Estimates, from a fitted model

# ML-estimated E_g [eV]; ML-estimated characteristic Debye temperature [kelvin]; ML-estimated volume per atom [Å³/atom]; ML-estimated polycrystalline bulk modulus [GPa]
GeO1.3Se0.7 3.3 260 19.6 28
YAs3(PbO4)3 3.8 305 14.6 73
NaAlZnS3 3.9 307 22 41
Li6Si2Se7 3.2 251 22 31
BaTb2CuO5 2.1 389 13.9 130
NdCuTe2 0.9 209 26 55
Sm2Mn3As4S12 1.6 259 21 46
Ta0.6V1.4PtSe7 0.52 191 22 37